These calculated values have been blurred a little, so none is exact

Within approximate HSE06, Ti at an Al site in w-AlN is found to have a E(+1/0) − E_VBM of 3.25 eV.
A complex of Zr in place of one Hf atom and a Zr_Hf substitution in polar orthorhombic HfO2 was studied in approximate HSE06, where its ε(0/-1) above the valence band maximum equals 5.55 eV.